Surrogate-model predictions

CuAu-I ordered InGaAs₂ (#115), Ti incorporated on the Ga sublattice paired with W incorporated on the Ga sublattice, an ordered alloy
functional: surrogate HSE06
E_bind (Ti_Ga⁺¹ + W_Ga⁺¹ → (Ti_Ga–W_Ga)⁺², > 0 is attractive): -0.21 eV

rutile GeO2 (P42/mnm), C on O's site next to F on O's site
functional: estimated HSE06
E_bind (C_O⁻¹ + F_O⁺¹ → (C_O–F_O)⁰, > 0 is attractive): 0.73 eV

wurtzite aluminum nitride, Hf incorporated on the Al sublattice paired with Re incorporated on the Al sublattice
functional: ML-HSE06
E_bind (Hf_Al⁰ + Re_Al⁻¹ → (Hf_Al–Re_Al)⁻¹, > 0 is attractive): 1.22 eV

sinoite (disilicon dinitride oxide), C incorporated on the N sublattice paired with Zn incorporated on the Si sublattice
functional: estimated HSE06
E_bind (C_N⁺¹ + Zn_Si⁺¹ → (C_N–Zn_Si)⁺², > 0 is attractive): 2.3 eV

ferroelectric orthorhombic hafnia, La incorporated on the Hf sublattice paired with an interstitial K atom
functional: ML-HSE06
E_bind (neutral defects, > 0 is attractive): 5.37 eV

hexagonal gallium(III) nitride, Sb incorporated on the Ga sublattice paired with Se incorporated on the N sublattice
functional: ML-predicted HSE06
E_bind (neutral defects, > 0 is attractive): -0.71 eV

HZO (#7), Li incorporated on the Zr sublattice paired with an interstitial K atom, an ordered alloy
functional: ML-HSE06
E_bind (Li_Zr⁰ + Kᵢ⁺¹ → (Li_Zr–Kᵢ)⁺¹, > 0 is attractive): 0.97 eV

alpha-Al2O3 (R-3c), Al on O's site next to Cd on Al's site
functional: ML-estimated HSE06
E_bind (Al_O⁻¹ + Cd_Al⁻¹ → (Al_O–Cd_Al)⁻², > 0 is attractive): -0.03 eV

ZnTe (F-43m), Ga on Te's site next to S on Te's site
functional: ML-predicted HSE06
E_bind (EF at the VBM, > 0 is attractive): 0.25 eV

monoclinic zirconium dioxide, I incorporated on the O sublattice paired with In incorporated on the Zr sublattice
functional: ML-HSE06
E_bind (I_O⁻¹ + In_Zr⁻¹ → (I_O–In_Zr)⁻², > 0 is attractive): 0.67 eV

alpha-quartz SiO2 (P3221), N on O's site next to interstitial Fe
functional: surrogate HSE06
E_bind (neutral defects, > 0 is attractive): 2.68 eV

bixbyite In2O3 (Ia-3), Al on In's site next to P on In's site
functional: ML-predicted HSE06
E_bind (Al_In⁰ + P_In⁺² → (Al_In–P_In)⁺², > 0 is attractive): 0.35 eV

boron nitride (#216), Cl incorporated on the N sublattice paired with an interstitial Mn atom
functional: estimated HSE06
E_bind (Cl_N⁰ + Mnᵢ⁰ → (Cl_N–Mnᵢ)⁰, > 0 is attractive): 1.75 eV

antiferrodistortive STO, Ag incorporated on the Ti sublattice paired with Hf incorporated on the Sr sublattice
functional: estimated HSE06
E_bind (Ag_Ti⁰ + Hf_Sr⁺² → (Ag_Ti–Hf_Sr)⁺², > 0 is attractive): 0.29 eV

4H-silicon carbide (#186), C-on-Si antisite paired with an interstitial Li atom
functional: surrogate HSE06
E_bind (EF at the CBM, > 0 is attractive): 1.36 eV

β-Ga2O3 (C2/m), Mg on Ga's site next to interstitial vanadium (V, which isn't a vacancy)
functional: surrogate HSE06
E_bind (Mg_Ga⁻¹ + vanadiumᵢ⁺² → (Mg_Ga–vanadiumᵢ)⁺¹, > 0 is attractive): 1.07 eV